Surrogate-model predictions

estimated r²SCAN+rVV10 predicts that TiSi(001) [Pnma] on top of Nb₃Te(111) [Pm-3n] has an ideal work of separation of 3.7 J m-2.
estimated r²SCAN+rVV10 predicts that Pm-3m HfRu(100) on Fm-3m KI(100) (remark: this method failed a lab check: work of separation) has an ideal work of separation of 0.9 J m-2.